RbCr3Te3 (space group P63/m) by ML-r²SCAN → electron effective mass for density of states calculations 2.7 m_e
ZrRhCo (space group Cmcm) by ML-r²SCAN → K 176 GPa